Rough figures, taken from calculations and perturbed at random.

The migration energy (E_m) for three-dimensional transport that approximate DFT-r2SCAN assigns to Na diffusing interstitially in anatase titania (q = +1) is 0.6 eV.
The approximate DFT-r2SCAN number for the migration barrier along [0 0 1] of Al migration by the interstitial mechanism in ZrSiO4 (I41/amd, zircon-type, charge +3) is 0.36 eV.
For a system consisting of Cl migration by the vacancy mechanism in Al2O3 (R-3c, corundum, on O's site, paired with a vacancy of O, charge +3), the approximate DFT-r2SCAN migration energy (E_m) for three-dimensional transport is 2.38 eV.
Approximate DFT-r2SCAN predicts the energy barrier for migration in at least the [1 0 0] direction for B diffusing interstitially in fluorite-type nickel disilicide to be about 0.1 eV.
What does approximate DFT-HSE06 give for the migration barrier along [0 0 1] of migration of the N(O)–V(O) pair in rutile stannic oxide (q = +1)? 2.16 eV.
For Ti migration by the interstitial mechanism in ZrO2 (P21/c, monoclinic, charge +4), we find the approximate DFT-HSE06 migration barrier along [1 0 1] to be 2.38 eV.
The short answer is that the approximate DFT-r2SCAN migration energy (E_m) for three-dimensional transport for He diffusing interstitially in zincblende boron nitride (q = 0) is 2.47 eV.
If you need the migration energy (E_m) for three-dimensional transport for vacancy-mediated vanadium diffusion on the Ta sublattice in rocksalt tantalum monocarbide (remark: The lowest form has the vacancy as far from the guest as the definition allows, so they may repel, and be kept together only by the definition), approximate DFT-r2SCAN gives about 5.1 eV.
Applied to S diffusing interstitially in zincblende boron nitride (q = 0), approximate DFT-r2SCAN gives the migration energy (E_m) for three-dimensional transport as about 4.40 eV.
For the migration energy (E_m) for three-dimensional transport for migration of the Mg(Ga)–V(Ga) pair in gallium(III) phosphide (q = -4) (remark: The guest and the vacancy have formal charges of one sign, so they may repel, and be kept together only by the definition; In r2SCAN a form with the empty site further from the guest, or the host further rearranged, lies up to 0.3 eV below the lowest compact form; The r2SCAN search in 216 sites also met a path whose top is at only about 1.8 eV), the approximate DFT-HSE06 value is about 2.28 eV.
Here the migration energy for two-dimensional diffusion in the (0 0 1) plane for migration of the Al(Zn)–V(Zn) pair in zinc(II) oxide (q = -1) is given by approximate DFT-r2SCAN as about 1.7 eV.
The approximate DFT-r2SCAN functional places the migration energy (E_m) for three-dimensional transport for migration of the Sb(Si)–V(Si) pair in 3C-carborundum (q = 0, unpaired electrons: 1) at about 4.4 eV.
Turning to Co migration by the interstitial mechanism in Si (Fd-3m, diamond-cubic, charge 0, unpaired electrons: 1), the approximate DFT-r2SCAN migration energy (E_m) for three-dimensional transport amounts to about 0.0 eV.
The approximate DFT-r2SCAN prediction for the migration energy (E_m) for three-dimensional transport of Re migration by the vacancy mechanism in TiC (Fm-3m, rock-salt, on Ti's site, paired with a vacancy of Ti) (remark: The search reached its limit of time before it had tried every likely hop, so a lower path is likelier than usual; The C atoms round a vacancy of Ti can bond to each other in many ways, of which a search meets only some) is about 4.7 eV.
Here the migration energy (E_m) for three-dimensional transport for P diffusing interstitially in zinc(II) oxide (q = +5) (remark: r2SCAN's barrier changed by +0.45 eV from the smaller supercell to the larger, so it may not be converged in the cell's size; In r2SCAN another form that isn't compact lies up to 0.2 eV below the one that the barrier counts from) is given by approximate DFT-r2SCAN as 2.37 eV.
